Pb2SiSnO6 (space group R3, rhombohedral); ML-HSE06; predicted bandgap 3.80 eV
Tl2PbMg2Sb3 (space group I4cm); ML-r2SCAN+rVV10; predicted bandgap 0.00 eV
a-Ba27.5Sr22.5O50; ML-r²SCAN (remark: a learned potential made the glass); static dielectric constant 16.3
FrCuPuS3 (space group Cmcm, orthorhombic); ML-r2SCAN+rVV10 (remark: without LO-TO splitting); ω_max(Γ) 317 cm-1
SrReF5 (space group P212121, orthorhombic); ML-HSE06; high-frequency dielectric constant 2.40
amorphous Si53N47; ML-r²SCAN (remark: a learned potential made the glass; the modulus is about 15% above a fully relaxed glass's); elastic modulus (E) 167 GPa
Zr-La-Mg-Hf-O-N glass (cation ratio Zr:La:Mg:Hf = 39:32:18:11, N/(N+O) = 0.12); ML-r2SCAN+rVV10 (remark: a learned potential made the glass); energy of formation -3.34 eV per atom
CrSb(10-10) (P63/mmc) on GeTe(11-20) (R3m); ML-r2SCAN+rVV10 with HSE06 band edges (remark: this method failed a lab check); Ec − EF at the interface 0.62 eV
Si3N4(10−10) (α-silicon nitride structure)–Ce(111) interface; ML-r2SCAN+rVV10 (remark: this method failed a lab check); work of separation (WoS) 3.25 J/m2
amorphous Se25Sb75; an ML model of a learned potential; density 5.83 g/cm³
CuAl(001) (C2/m) on MgSiN2(120) (Pna21); ML-r2SCAN+rVV10 with HSE06 band edges (remark: this method failed a lab check); Ec − EF at the interface 2.90 eV
Y2Cu3 (space group Cmcm); ML-r²SCAN; plasma frequency 3.98 eV
PbMg2O4 (space group P21/m); ML-r2SCAN+U; ΔEf -2.12 eV per atom
a-Te27Ti6.3O66.7; ML-r²SCAN (remark: a learned potential made the glass); static dielectric constant 24.2
film of SrNb2O6(101) (P21/c) on TiO2(110) (P42/mnm), fit 2; ML-r2SCAN+rVV10 with HSE06 band edges; VBO (SrNb2O6 relative to TiO2) -0.60 eV
C4H14F2N2O10As2U2 (space group P-1), (001) surface, from the bulk band edges; ML-HSE06; IP 7.79 eV
LaCdAlTiO6 (space group Pc, monoclinic); ML-HSE06, on the structure from r2SCANh; electronic contribution to the relative permittivity at the HSE06 level 4.71
ZnMo3Pd12Pt12 (space group P63/m, hexagonal); ML-r²SCAN; plasma frequency 2.69 eV
In0.5625Al0.4375As0.375P0.625/Si0.96875Sn0.03125 on Ge(110); ML-HSE06 + spin-orbit coupling (remark: this method failed a lab check); CBO (Si0.96875Sn0.03125 relative to In0.5625Al0.4375As0.375P0.625) -0.44 eV
amorphous Si79Zr15B6 oxynitride with 30% N; ML-r2SCAN+rVV10 (remark: a learned potential made the glass); elastic modulus (E) 108 GPa
Ti15VSi16 (space group Cm); ML-r²SCAN; predicted bandgap 0.00 eV
film of BN(110) (F-43m) on CdTe(110) (F-43m); ML-r2SCAN+rVV10 with HSE06 band edges; VBO (BN relative to CdTe) -2.07 eV
H-doped Mo at 800 K; ML-r²SCAN; grain-boundary segregation free energy ΔG_seg -0.81 eV
HfMg on ZrO2; ML-r²SCAN (remark: a learned potential made the glass); rigid work of separation 2.66 J/m2